According to ML-r²SCAN+rVV10, C8H8Ag2N6O7Te in R-3m has a hole effective mass of 7.4 m₀. According to ML-r²SCAN+rVV10, GaSi3PoH7 in P-1 has a hole effective mass of 1.05 m₀. At the ML-DFT-r2SCAN level, Ca3In2O5H2 in I4/mmm shows a hole effective mass of 0.84 m₀. At the ML-r²SCAN+rVV10 level, Ba3PbCl4F4 in P4mm shows a hole effective mass of 3.6 m₀. At the ML-DFT-r2SCAN level, Sc2Tl3Cr15Ga6S36 in C2/m shows a hole effective mass of 6.8 m₀. At the ML-r²SCAN+rVV10 level, C16H13IN2O in P-1 shows a hole effective mass of 7.5 m₀. According to ML-r²SCAN+rVV10, La2H2I3Cl in P-31c has a hole effective mass of 2.04 m₀. At the ML model of a calculation of effective masses (r²SCAN on HSE06+D3's structure, without spin-orbit coupling) level, Y2In4S9 in P2_1/m shows a direction-averaged hole mass of 1.68 m₀. At the ML-DFT-r2SCAN level, Rb2BaP2O7 in P2_1/c shows a hole effective mass of 14.8 m₀. At the ML-r²SCAN+U level, SrMnHf(PO4)3 in Cc shows a hole effective mass of 3.22 m₀. According to ML-DFT-r2SCAN, Li3OF in Pm-3m has a hole effective mass of 1.61 m₀. According to ML-r²SCAN+rVV10, RbI2 in C2/m has a hole effective mass of 1.24 m₀. According to ML-DFT-r2SCAN, ScSi3N5 in I4/m has a hole effective mass of 1.88 m₀. At the ML-r²SCAN+U level, Sr3Mn3CrF14 in P2_1/c shows a hole effective mass of 29.0 m₀. At the ML-HSE06 with spin-orbit coupling where it matters, averaged at 300 K, over all directions level, AgCrHfS4 in P2 shows an avg. mh* at the HSE06 level of 0.76 m₀. At the ML-DFT-r2SCAN level, Na2GaInS4 in I-4 shows a hole effective mass of 1.10 m₀. According to ML-DFT-r2SCAN, RbNaZn3O4 in Cm has a hole effective mass of 2.84 m₀. At the ML-r²SCAN+U level, Mn3VSb2(AsO4)6 in R3 shows a hole effective mass of 10.5 m₀. According to ML-DFT-r2SCAN, BaCaBi4O8 in R3m has a hole effective mass of 1.99 m₀. According to ML-r²SCAN+rVV10, CsPaH2I8 in P-1 has a hole effective mass of 2.42 m₀. At the ML-r²SCAN+U level, Ba2TiF6 in P2_1 shows a hole effective mass of 25.4 m₀. At the ML-DFT-r2SCAN level, KLiCdH4 in P63 shows a hole effective mass of 2.29 m₀. At the ML-DFT-r2SCAN level, CaTl2F8 in C2/m shows a hole effective mass of 5.0 m₀. At the ML-DFT-r2SCAN level, Ca6La6S5O10 in Cmcm shows a hole effective mass of 1.87 m₀. At the ML-DFT-r2SCAN level, CuMg14BS16 in R3 shows a hole effective mass of 7.9 m₀. At the ML-r²SCAN+rVV10 level, Ge3S5 in P2_1/c shows a hole effective mass of 2.06 m₀. At the ML-r²SCAN+U+rVV10 level, Tl2MgMnCl6 in P2_1/c shows a hole effective mass of 2.79 m₀. At the ML-r²SCAN+rVV10 level, Mg2InSbTe2 in R3m shows a hole effective mass of 0.57 m₀. At the ML-DFT-r2SCAN level, AcZrO2N in Pc shows a hole effective mass of 1.31 m₀. According to ML-DFT-r2SCAN, Li6CoO4 in P6_3mc has a hole effective mass of 16.8 m₀. At the ML-DFT-r2SCAN level, hexagonal Nd(OH)3 shows a hole effective mass of 1.23 m₀. According to ML-r²SCAN+rVV10, W3MoTe2Se6 in P-6m2 has a hole effective mass of 0.92 m₀.